Estimates for ideal, clean interfaces

With ML-estimated r2SCAN+rVV10, we obtain for the Sc4C3(110) [I-43d]/Gd3NbO7(100) [Cmcm] interface a W_sep of 3.28 J m-2. Calculations on the Cu2SnTe3(010) [Imm2]/Ag2F(10-10) [P-3m1] interface with ML-estimated r2SCAN+rVV10 yield a W_sep of 0.72 J m-2. With ML-estimated r2SCAN+rVV10, we obtain for the WN(10-10) [P-6m2]/SnTe(100) [Fm-3m] interface (remark: this method failed a lab check: work of separation) a W_sep of 0.49 J m-2. Calculations on the Co2AlSi2(0001) [P-3m1]/Ag(111) [Fm-3m] interface with ML-estimated r2SCAN+rVV10 yield a W_sep of 2.07 J m-2. Calculations on the Pd3Sn(100) [Pm-3m]/LaPt2(110) [Fd-3m] interface with ML-estimated r2SCAN+rVV10 yield a W_sep of 3.13 J m-2. With ML-estimated r2SCAN+rVV10, we obtain for the Al(111) [Fm-3m]/PrCd(111) [Pm-3m] interface a W_sep of 1.97 J m-2. Calculations on the Pt2Ge(10-10) [P-62m]/Cd(0001) [P6_3/mmc] interface with ML-estimated r2SCAN+rVV10 yield a W_sep of 2.11 J m-2. With ML-estimated r2SCAN+rVV10, we obtain for the DyH2(111) [Fm-3m]/ZrB2(0001) [P6/mmm] interface a W_sep of 3.13 J m-2.